Values estimated by a neural network for materials that may not exist (not first-principles results).

Calculations on SrTiPd₂Fe₄ (Amm2) with ML-DFT-r2SCAN yield an Im ε_inter at ħω = 5 eV of 5.86. Calculations on Dy4Be3Al3As9 (P-3m1) with ML-r2SCAN and r2SCAN+rVV10 yield an electronic dipole polarizability of 61.2 Å³ per formula unit. Calculations on Ba₂Mg₂₉Cu₂Sn₄ (C2/m) with ML-DFT-r2SCAN yield a ρλ of 28.4 ×10⁻¹⁶ Ω m². Calculations on CsLuCl₄ (Pbcn) with ML-r2SCAN with spin–orbit coupling yield a k-linear conduction-band spin-splitting coefficient of 0.0000 eV Å. With ML-r2SCAN+U, we obtain for NiAlO₃ (R3) a widest gap in the phonon density of states of 15 1/cm. Calculations on CaAl₂Cl₈ (I4₁/acd) with ML-r2SCAN and r2SCAN+rVV10 yield an ωLO,max of 556 1/cm. With ML-r2SCAN+rVV10, we obtain for P-4m2 Ga2AsP(100) [zincblende (110)] on Cmcm Ta3N5(001) a shortest film–substrate distance of 1.96 angstrom. With ML-DFT-r2SCAN, we obtain for Zr₃MgN (Cmcm) a mean interband ε″ (800–2500 nm) of 27.9. Calculations on Mg8PdSn2 (Immm) with ML-DFT-r2SCAN yield a mean interband ε″ (800–2500 nm) of 33.1. With ML-r2SCAN+rVV10, we obtain for cubic YP(100)/cubic MgAl₂O₄(100), fit 3 a shortest film–substrate distance of 2.14 angstrom. Calculations on Ag₆Au₃In (P2₁/m) with ML-DFT-r2SCAN yield a LSPR quality factor −ε′/ε″ (λ = 633 nm) of 2.96. Calculations on a substitutional Li impurity at the Zn site in ZnSe (P6₃mc) with ML-DFT-HSE06 (remark: further charges may be stable) yield a trap depth Ec − Et (0/−1) of 2.39 eV. With ML-r2SCAN+rVV10, we obtain for cubic Cu(111)/tetragonal FeNi(101) a ΔΦ (Cu relative to FeNi) of -0.04 eV. Calculations on AlIr₄B₂ (Cmmm) with ML-DFT-r2SCAN yield an Im ε_inter at ħω = 5 eV of 11.0. With ML-r2SCAN+rVV10, we obtain for Ti-ended 211 MAX-type Ti₂AlN(0001) with a Ni(111) overlayer (remark: this method failed a lab check) a min(W_sep, 2γ_metal) of 5.0 J/m^2. Calculations on MoPd₃Sn₁₂ (P4/mmm) with ML-DFT-r2SCAN yield a spin polarisation of the current of 2 %.